Estimates, from a fitted model

ML-estimated highest optical mode frequency [cm^-1]
B2Co3Nb2O15Sr4 1200
Ge0.92Si0.08Te 200
O4SbTb 760
Cd3Fe4Sb6C8 1000
Cs3NiS4 490
CaCr2Ga2O20V4 1000
K2NiC2 1800
Mn2Na2Nd3O15P3 1100
Cu2N2 880
HgNd2O4 600
scandium arsenate 910
Cl9Na2Re 400
F12K2RuS 870
Sr1.98Ba0.02MgSi2O7 1000
HAlS2 2000
SrPPt1.32Pd1.68 350